Surrogate-model predictions for real and hypothetical materials (not calculations).

Sr9Zn2Pd11Pt (space group Pm) by ML-DFT (r2SCAN) -> ωp 2.63 eV